Estimates from a network trained on simulations for known or invented materials (not simulated directly):

* Li5TbGeP3Se (P21): ML-r²SCAN+rVV10 (remark: without LO-TO splitting) highest optical phonon frequency at Γ 444 1/cm
* CaSiO₃ (Pmma, no. 51): ML-PBEsol+U (remark: without LO-TO splitting) highest optical phonon frequency at Γ 1081 1/cm